These calculated values have been blurred a little, so none is exact.

For the YRh$_{2}$–GaAs(100) interface (remark: this method failed its lab check), the approximate r2SCAN with HSE06 band edges Schottky barrier height for electrons is 0.18 eV.
In this work, the Schottky barrier height for electrons for Fm-3m Cu(100) on Cmc21 Si2N2O(110) (remark: this method failed a lab check: a barrier's change between two metals on one substrate) at the approximate r2SCAN+rVV10 with HSE06 band edges level is about 4.17 eV.
We report the approximate r2SCAN with hybrid band edges conduction-band offset (Lu$_{0.7}$Hf$_{0.3}$O$_{1.65}$ minus 4H-SiC) for amorphous Lu0.7Hf0.3O1.65 on 4H-SiC (remark: a learned potential made the glass; this method failed a lab check: barrier for electrons) as about 0.70 eV.
We consider the LaPd$_{5}$–Ge(111) interface (remark: this method failed its lab check), for which the approximate r2SCAN with HSE06 band edges Schottky barrier height for electrons is 0.18 eV.
If you need the Schottky barrier height for electrons for the La$_{5}$Si$_{3}$–Si(100) interface, with H segregation (remark: this method failed its lab check), approximate r2SCAN with HSE06 band edges gives about 0.4 eV.
The approximate r2SCAN+rVV10 with HSE06 band edges Schottky barrier height for electrons for the MgF$_{2}$(101) (rutile type)/Al(111) interface is 2.53 eV.
This section concerns monolayer ZrSe3 on Al(100) (remark: the sheet didn't stay whole; this method failed a lab check: a barrier's change between two contacts, against spectra), whose Schottky barrier height for electrons in approximate r2SCAN+rVV10 with HSE06 band edges is 0.02 eV.
Within the approximate r2SCAN+rVV10 with HSE06 band edges approximation, the Schottky barrier height for electrons for Cmcm CrB(010) on P63mc InN(10-10) (remark: this method failed a lab check: a barrier's change between two metals on one substrate) takes the value -0.71 eV.
Q: What is the approximate r2SCAN with HSE06 band edges Schottky barrier height for electrons for the Mo$_{3}$Si–InAs(100) interface (remark: this method failed a lab check: a barrier's change between two contacts on one III–V crystal; this method failed a lab check: a barrier's change between two nitrides or other such compounds on Si or Ge)? A: -0.41 eV.
Evaluating the Schottky barrier height for electrons for the YIr–InGaP$_{2}$(001) interface (remark: this method failed its lab check) with approximate r2SCAN with HSE06 band edges gives 0.59 eV.
[approximate r2SCAN+rVV10 with HSE06 band edges] The Schottky barrier height for electrons for the Li$_{2}$SiO$_{3}$(100) (lithium metasilicate type)/Pt(111) interface is 4.6 eV.
With the approximate r2SCAN with HSE06 band edges functional, the Schottky barrier height for electrons for the Na–c-BN(110) interface (remark: this method failed its lab check) works out to about 1.37 eV.
The entry for monolayer InSe on Mo(100) (remark: the sheet didn't stay whole; this method failed a lab check: a barrier's change between two contacts, against spectra) records the approximate r2SCAN+rVV10 with HSE06 band edges Schottky barrier height for electrons as 1.1 eV.
Approximate r2SCAN with HSE06 band edges Schottky barrier height for electrons for the Ag$_{3}$In–diamond(100) interface (remark: this method failed its lab check): 4.0 eV.
The approximate r2SCAN+rVV10 with HSE06 band edges functional places the Schottky barrier height for electrons for Im-3m W(110) on P41212 MgAs4(100) (remark: this method failed a lab check: a barrier's change between two metals on one substrate) at 0.71 eV.
Using approximate r2SCAN+rVV10 with HSE06 band edges, we find that the Schottky barrier height for electrons for CaFe2O4-type SrY$_{2}$O$_{4}$(100) with a tetragonal Ti$_{5}$Si$_{4}$(100) overlayer (remark: this method failed a lab check: a barrier's change between two metals on one substrate) is about 1.43 eV.
